1. Ba2In4Ga3Sn [P-4m2]: ML-r2SCAN density of states at the Fermi level 0.254 per eV per atom
2. Pd4Pt [Pm]: ML-r2SCAN density of states at the Fermi level 1.47 per eV per atom